Q: What does ML-HSE06 give for the S_As defect in monoclinic arsenious sulfide in P21/c, No. 14 (remark: further charges may be stable)?
A: The transition level ε(+/0) measured from the VBM is 1.18 eV.

Q: What does ML-HSE06 give for the Cl_Se defect in cubic magnesium selenide in Fm-3m, No. 225 (remark: further charges may be stable)?
A: The transition level ε(+/0) measured from the VBM is 2.63 eV.

Task: estimate the ML-r2SCAN with HSE06 band edges result for the Ni_Sn defect in orthorhombic magnesium tin nitride (remark: further charges may be stable).
Answer: transition level ε(+/0) measured from the VBM 0.80 eV

Task: estimate the ML-HSE06 result for the Nb_Si defect in hexagonal silicon diphosphate in P63/m, No. 176 (remark: further charges may be stable).
Answer: transition level ε(+/0) measured from the VBM 3.80 eV